# ML estimates for real and hypothetical materials

## ordered Cd0.125Zn0.875Se (space group F-43m), In_Cd defect, Δμ at the growth limit of lowest defect ΔHf
ML-r2SCAN with HSE06 band edges results
remark: further charges may be stable
ΔHf (EF = E_VBM + Eg/2): -0.27 eV

## 1T-TaS2 contact to single-layer PtTe2
ML-r2SCAN+rVV10 results
unrelaxed work of separation W_sep: 0.32 J/m^2

## Si(100)/RhPb2 interface, with interfacial Cl
ML-r²SCAN results
specific interfacial energy: 0.08 J/m^2

## MoS8Ti3 (space group Fmmm)
ML-r2SCAN+rVV10 results
remark: without LO-TO splitting
highest Γ-point phonon frequency: 405 cm^-1